Predictions of a model fitted to DFT for real and hypothetical materials.

With ML-r2SCAN+U, we obtain for K3VNb3O9N (Amm2) a stiffness matrix element C44 of 71.1 GPa.

With ML-DFT-r2SCAN, we obtain for Sc4SnTe4 (C2/m, monoclinic) a stiffness matrix element C44 of 31.4 GPa.

With ML-DFT-r2SCAN, we obtain for TiNbPPd (P21/m, monoclinic) a stiffness matrix element C44 of 97.1 GPa.

Calculations on C11H12Sb4O8Mg2 (P-1) with ML-r2SCAN+rVV10 yield a stiffness matrix element C44 of 11.2 GPa.

With ML-DFT-r2SCAN, we obtain for LaY6Si2 (C2/m, monoclinic) a stiffness matrix element C44 of 37.1 GPa.

Calculations on Nb4MnIr5 (P4/mmm) with ML-DFT-r2SCAN yield a stiffness matrix element C44 of 132.9 GPa.

With ML-r2SCAN+U, we obtain for Ta2Al2TcWO12 (P42nm) a stiffness matrix element C44 of 128.4 GPa.

With ML-DFT-r2SCAN, we obtain for PdAg2Au2 (P-1, triclinic) a stiffness matrix element C44 of 40.4 GPa.

With ML-DFT-r2SCAN, we obtain for ordered TiIrGa0.5Al0.5 (P-6m2, hexagonal) a stiffness matrix element C44 of 39.3 GPa.

With ML-r2SCAN+U, we obtain for Rb4Ti3CoSi3O13 (P2/c) a stiffness matrix element C44 of 35.1 GPa.

With ML-DFT-r2SCAN, we obtain for PrNiBi2 (P4/nmm, tetragonal) a stiffness matrix element C44 of 28.3 GPa.

Calculations on ordered Ba2Al6Si1.2Ge1.8 (Immm, orthorhombic) with ML-DFT-r2SCAN yield a stiffness matrix element C44 of 38.8 GPa.

With ML-r2SCAN+rVV10, we obtain for BaLaAg2Bi2 (P-3m1, trigonal) a stiffness matrix element C44 of 26.9 GPa.

Calculations on AgPS3 (C2/m, monoclinic) with ML-DFT-r2SCAN yield a stiffness matrix element C44 of 8.6 GPa.

With ML-r2SCAN+rVV10, we obtain for SrIF (R-3m) a stiffness matrix element C44 of 13.0 GPa.

Calculations on ordered Cs0.75Li0.25Sn (Cmcm, orthorhombic) with ML-DFT-r2SCAN yield a stiffness matrix element C44 of 3.4 GPa.